an ML model of a dielectric-dependent hybrid + SOC predicts that the KNbO$_{3}$/Ba$_{0.5}$Ca$_{0.5}$Hf$_{0.5}$Ti$_{0.5}$O$_{3}$ heterojunction on Ba$_{0.5}$Sr$_{0.5}$Hf$_{0.5}$Sn$_{0.5}$O$_{3}$(001) (remark: this method failed a lab check) has a conduction band discontinuity ΔE$_{c}$ (positive if higher in Ba$_{0.5}$Ca$_{0.5}$Hf$_{0.5}$Ti$_{0.5}$O$_{3}$) of 1.20 eV.